cubic AuInPt [F-43m, #216] | ML-r2SCAN | Debye temperature from the mean phonon frequency: 186 K
monoclinic BiBrMnS2 [C2/m, #12] | ML-r2SCAN+rVV10 | Debye temperature from the mean phonon frequency: 289 K